Machine-learning estimates for known or invented materials

Ga₂ZrMg (space group P4/mmm) / ML-r2SCAN / bulk modulus B0 91 GPa
a-Ge₁₇Te₂₁Se₆₂ (at.%) / ML-r²SCAN+rVV10 (remark: a learned potential made the glass) / mass density 4.55 g/cc
Y₂As₂Ge₂C (space group I4/mmm) / ML-r2SCAN / plasma energy 4.35 eV
HfScMgN₃(112) surface (space group C2/c) / ML-r2SCAN / ionization potential 4.16 eV